## K6Si2O7 [P21/c]
ML-r2SCAN, quasi-harmonic to first order results
mean linear thermal expansion coefficient at 300 K from r2SCAN: 20.5 ×10⁻⁶ K⁻¹

## ZrMoC2 [P63/mmc], Va_C⁰ center, in the carbon-rich limit
ML-r²SCAN results
energy of formation: 0.74 eV

## Ta18.8Ge5.5Sr5.5La2.6O67.5 glass
ML-r2SCAN+rVV10 results
remark: a learned potential made the glass
density: 6.66 g cm⁻³

## TiLi3GeTc3O12 [R-3]
ML-r2SCAN+U results
predicted Eg: 0.96 eV

## amorphous Hf41Y38Zr21 oxide
ML-r2SCAN with HSE06's shift results
remark: a learned potential made the glass; this method failed a lab check
predicted optical gap E_opt from Tauc extrapolation: 5.35 eV

## P63/mmc C(0001) on P-4m2 AlGaAs2(100) [zincblende (110)]
ML-r2SCAN+rVV10 with HSE06 band edges results
remark: this method failed a lab check
ΦBn: 0.84 eV

## CuMgCoF6 [C2/c]
ML-r2SCAN+U results
remark: without LO-TO splitting
highest phonon wavenumber at q = 0 (without LO–TO splitting): 528 cm-1

## BaEuCu2Ni2As4 [I4/mmm]
ML-r2SCAN+D4 results
predicted Eg: 0.00 eV